Machine-learning estimates, not calculations

Within ML-predicted r2SCAN+rVV10, P21/m HfSe3(001) on Fm-3m KH(100) is found to have a work of separation of 0.32 J/m².
Within ML-predicted r2SCAN+rVV10, the TiN(001)/calcite-structured CaCO3(10−14) interface (remark: this method failed a lab check: a work of adhesion's change between two substrates) is found to have a work of separation of 0.77 J/m².
Within ML-predicted r2SCAN+rVV10, Pd(001) on NiSi(210) (MnP structure) (remark: this method has passed no lab check, and failed one on pairs that react) is found to have a work of separation of 4 J/m².
Within ML-predicted r2SCAN+rVV10, Fm-3m HfN(100) on Fm-3m NbN(100) is found to have a work of separation of 3.74 J/m².
Within ML-predicted r2SCAN+rVV10, Pm-3m ScPt3(100) on P4/nmm BaHfN2(001) (remark: this method failed a lab check: work of separation) is found to have a work of separation of 2.1 J/m².
Pm-3m RbGeI3(100) on I-4 ZnIn2Se4(100) was studied in ML-predicted r2SCAN+rVV10, where its work of separation equals 0.56 J/m².
Im-3m Cs(100) on P4/nmm TaMoN(001) was studied in ML-predicted r2SCAN+rVV10, where its work of separation equals 0.61 J/m².
Within ML-predicted r2SCAN+rVV10, P63/mmc InGaO3(0001) on P63mc ZnO(11-20) is found to have a work of separation of 1.79 J/m².
Fm-3m Ir2P(111) on P42/nmc Nb4O5(101) was studied in ML-predicted r2SCAN+rVV10, where its work of separation equals 2.65 J/m².
Im-3m Nb(110) on P6/mmm AlB2(10-11) was studied in ML-predicted r2SCAN+rVV10, where its work of separation equals 4.76 J/m².
Pm-3m PrCd(111) on I4/mcm Hf2Ge(112) was studied in ML-predicted r2SCAN+rVV10, where its work of separation equals 2.87 J/m².
Within ML-predicted r2SCAN+rVV10, P4/nmm InBi(001) on I-42m Cu2CdSnS4(001) (remark: this method failed a lab check: work of separation) is found to have a work of separation of 0.33 J/m².
Within ML-predicted r2SCAN+rVV10, Pm-3m TiRu(100) on Pnnm NiSb2(101) is found to have a work of separation of 2.83 J/m².
the V(110)/N-terminated TaN(10−12) (tungsten carbide type) interface was studied in ML-predicted r2SCAN+rVV10 (remark: this method has passed no lab check, and failed one on pairs that react), where its work of separation equals 4.43 J/m².
Pnma Co2Si(001) on P-3m1 Sm2O2S(01-11) was studied in ML-predicted r2SCAN+rVV10 (remark: this method failed a lab check: work of separation), where its work of separation equals 1.35 J/m².
Imma BaAg2(112) on Fd-3m TiW(100) [bcc (100)] was studied in ML-predicted r2SCAN+rVV10, where its work of separation equals 2.05 J/m².